Estimates for ideal, clean interfaces

[estimated r2SCAN+rVV10] pyrochlore Bi2Ru2O7 (100)/body-centered tetragonal In (110) stack: work of separation = 1.83 J/m²